Estimated by a model fitted to DFT

| Compound | Functional | Remark | Work of separation [J/m²] |
|---|---|---|---|
| FePt(001)/Sc$_4$C$_3$(100) | ML-estimated r2SCAN+rVV10 | this method failed a lab check: work of separation | 3.05 |
| Rh(111)/SrSb$_2$O$_6$(10$\bar{1}$1) | ML-estimated r2SCAN+rVV10 | this method failed a lab check: work of separation | 1.61 |